Values estimated by a neural network for possibly hypothetical materials (not simulated directly):

formula; symmetry; theory; highest LO phonon frequency at Γ [1/cm]
orthorhombic CsMgH3; Pnma; ML-r²SCAN; 1269
orthorhombic Ba3BP3O12; Ibca; ML-r²SCAN; 1260
GeTe2; I-42d; ML-r2SCAN+rVV10; 249
monoclinic ordered Ba3Te0.5Se0.5C3; P21/c; ML-r²SCAN; 1698
LuYO3; P63/mmc; ML-r2SCAN+rVV10; 670
monoclinic HgBeS2; Cm; ML-r²SCAN; 576
cubic ordered Tm2Se1.5S1.5; I213; ML-r2SCAN+rVV10; 321
monoclinic Ag2HgGeTe2Se2; C2; ML-r2SCAN+rVV10; 271
cubic BaSe; Fm-3m; ML-r²SCAN; 163
orthorhombic As3O2F5; Immm; ML-r2SCAN+U; 864
MnZnSiGeO6; P-1; ML-r2SCAN+U; 1026
monoclinic PtS2O8; C2/m; ML-r2SCAN+U+rVV10; 1363
Ca2Sb2O7; Imma; ML-r²SCAN; 831
tetragonal Ra2MgO2F2; I4/mmm; ML-r²SCAN; 529
trigonal ZnNi2F6; P-31m; ML-r2SCAN+U; 514
trigonal K8Sb2Se; P3m1; ML-r²SCAN; 158